Machine-learning estimates, not calculations

formula  space group  system  functional  remark  transition level ε(2+/+) measured from the VBM [eV]
monoclinic hafnium oxide  P2₁/c  Oᵢ–Fe(Hf) center  estimated HSE06  shallow levels aren't counted  0.59